A fitted model's guesses for possibly hypothetical materials (not simulated directly):

We ran ML-r²SCAN on NiPdB (#63) and found that its width of the photon-energy range with hyperbolic dispersion is 0.000 eV.
When RhTi3Te2 (P63/mmc) is calculated with ML-r²SCAN, the width of the photon-energy range with hyperbolic dispersion is 0.000 eV.
When Sc4AuGa3 (#25) is calculated with ML-r²SCAN, the width of the photon-energy range with hyperbolic dispersion is 0.000 eV.
When Sr2Ca2Pt2P3 (P-1) is calculated with ML-r²SCAN, the width of the photon-energy range with hyperbolic dispersion is 0.359 eV.
We ran ML-r²SCAN on Ga9Tc2Ru2Au9 (#17) and found that its width of the photon-energy range with hyperbolic dispersion is 0.000 eV.
We ran ML-r²SCAN on Mg2Ni2Rh (#9) and found that its width of the photon-energy range with hyperbolic dispersion is 0.000 eV.
We ran ML-r²SCAN on La2Ni3PdP4 (#115) and found that its width of the photon-energy range with hyperbolic dispersion is 0.000 eV.
When Ba2La15Mg5Bi4Pd9 (#38) is calculated with ML-r²SCAN, the width of the photon-energy range with hyperbolic dispersion is 0.000 eV.
We ran ML-r²SCAN on Sr6Mg9Ti14Zn6Pd2 (#38) and found that its width of the photon-energy range with hyperbolic dispersion is 0.000 eV.
We ran ML-r²SCAN on SnIrZn (Pnma) and found that its width of the photon-energy range with hyperbolic dispersion is 0.000 eV.
We ran ML-r²SCAN on MgHf2N (P63/mmc) and found that its width of the photon-energy range with hyperbolic dispersion is 0.000 eV.
We ran ML-r²SCAN on V2InSi (#194) and found that its width of the photon-energy range with hyperbolic dispersion is 0.000 eV.
We ran ML-r²SCAN on Sr2Zn6Rh3 (P-62m) and found that its width of the photon-energy range with hyperbolic dispersion is 0.000 eV.
We ran ML-r²SCAN on La8CoAu2 (#12) and found that its width of the photon-energy range with hyperbolic dispersion is 0.000 eV.
We ran ML-r²SCAN on Al7Ni2 (P-31m) and found that its width of the photon-energy range with hyperbolic dispersion is 0.000 eV.
We ran ML-r²SCAN on SrMg6In2Ga5Cu (#146) and found that its width of the photon-energy range with hyperbolic dispersion is 0.000 eV.
When AgTe4 (#14) is calculated with ML-r2SCAN+rVV10, the width of the photon-energy range with hyperbolic dispersion is 0.001 eV.
When SrIn2Bi2 (#63) is calculated with ML-r2SCAN+rVV10, the width of the photon-energy range with hyperbolic dispersion is 0.000 eV.
We ran ML-r²SCAN on Ho4Ti12SnB3 (Pmma) and found that its width of the photon-energy range with hyperbolic dispersion is 0.000 eV.
We ran ML-r²SCAN on Sc2Rh4Ir2B (#139) and found that its width of the photon-energy range with hyperbolic dispersion is 0.000 eV.
We ran ML-r²SCAN on Y11Mg6TaOs3Ru3 (#194) and found that its width of the photon-energy range with hyperbolic dispersion is 0.000 eV.
We ran ML-r²SCAN on SrCa2Ag2Ge2 (#166) and found that its width of the photon-energy range with hyperbolic dispersion is 0.000 eV.
When Ba3SrCu2Pd (#166) is calculated with ML-r²SCAN, the width of the photon-energy range with hyperbolic dispersion is 0.000 eV.
We ran ML-r²SCAN on Mg2GaIn (#11) and found that its width of the photon-energy range with hyperbolic dispersion is 0.000 eV.